Surrogate-model predictions

With ML-estimated r²SCAN+rVV10, we obtain for the WSi2 (001) (I4/mmm)/Ir (111) (Fm-3m) interface a work of separation W_sep of 4.9 J m⁻². With ML-estimated r²SCAN+rVV10, we obtain for the YPt3 (110) (Pm-3m)/RuO2 (100) (P42/mnm) interface a work of separation W_sep of 2.5 J m⁻². With ML-estimated r²SCAN+rVV10, we obtain for the TiGa3 (001) (I4/mmm)/CuI (10-10) (P63mc) interface (remark: this method failed a lab check: work of separation) a work of separation W_sep of 1.1 J m⁻². Calculations on P63/mcm Zr5Al3C(10-10) on Im-3m V(100) with ML-estimated r²SCAN+rVV10 yield a work of separation W_sep of 3.5 J m⁻². With ML-estimated r²SCAN+rVV10, we obtain for the CoSn (0001) (P6/mmm)/Bi2Te3 (0001) (R-3m) interface (remark: this method failed a lab check: work of separation) a work of separation W_sep of 1.1 J m⁻². Calculations on the Ru2Si (010) (Pnma)/Nb3Te4 (10-10) (P63/m) interface with ML-estimated r²SCAN+rVV10 yield a work of separation W_sep of 2.1 J m⁻². Calculations on the Pt (100) (Fm-3m)/ScPd3 (100) (Pm-3m) interface with ML-estimated r²SCAN+rVV10 yield a work of separation W_sep of 5.5 J m⁻². Calculations on the Nb5Se4 (100) (I4/m)/InSe (0001) (P-6m2) interface with ML-estimated r²SCAN+rVV10 (remark: this method failed a lab check: work of separation) yield a work of separation W_sep of 0.2 J m⁻².